Estimated by a model fitted to DFT

| Compound | Method | Work of separation [J/m²] |
|---|---|---|
| Pm-3m NbIr3(100) on Pm-3m Ni3Si(100) | ML-predicted r2SCAN+rVV10 | 5.5 |
| FeNi₃ (111)/Tc (101̄0) junction | ML-predicted r2SCAN+rVV10 | 5 |